# Learned estimates of DFT results

ML-r²SCAN run on Ba1 Ca3 Cl4 F8 Sr2 (space group P4/mmm) finished: estimated Eg = 6.27 eV
ML-r²SCAN run on F3 S4 Se2 Sn3 Sr3 (space group R3m) finished: estimated Eg = 0.00 eV
ML-r²SCAN run on Ag9 Ge8 Pd10 (space group Cm) finished: estimated Eg = 0.00 eV
ML-r²SCAN run on Al1 Ga4 Mn1 (space group I4/mcm) finished: estimated Eg = 0.00 eV